At the ML-r²SCAN with HSE06's shift level, amorphous Sn0.59Zn0.23W0.18O1.95 (remark: a learned potential made the glass; this method failed a lab check) shows a predicted Tauc gap of 3.2 eV.
According to ML-r²SCAN with HSE06's shift, amorphous La0.62B0.25Si0.13O1.56 (remark: a learned potential made the glass; this method failed a lab check) has a predicted Tauc gap of 5.7 eV.
At the ML-r²SCAN with HSE06's shift level, amorphous Si0.37As0.08Se0.55 (remark: a learned potential made the glass; this method failed a lab check) shows a predicted Tauc gap of 2.3 eV.
According to ML-r²SCAN with HSE06's shift, amorphous silicon gallium oxynitride (Ga/(Si+Ga) = 0.38, N/(N+O) = 0.32) (remark: a learned potential made the glass; this method failed a lab check) has a predicted Tauc gap of 4.4 eV.